# Output of a DFT surrogate

* Ir4Rh3Au (space group Pm): ML-r2SCAN bulk modulus −V(∂P/∂V) 294 GPa
* Sb8S9 (space group R-3m): ML-r2SCAN+rVV10 bulk modulus −V(∂P/∂V) 29 GPa
* La$_2$NbSi$_4$V (space group P4mm, no. 99): ML-r2SCAN bulk modulus −V(∂P/∂V) 96 GPa
* Ag$_2$PtRu (space group Fm$\bar{3}$m, no. 225): ML-r2SCAN bulk modulus −V(∂P/∂V) 176 GPa